Machine-learning estimates (not first-principles results).

InGaP (In fraction 0.3125)/InAlP (In fraction 0.25), (110) orientation, at the in-plane lattice constant of Si by ML-HSE06+SOC (remark: this method failed a lab check) -> band offset VBM(first layer) − VBM(second layer) 0.45 eV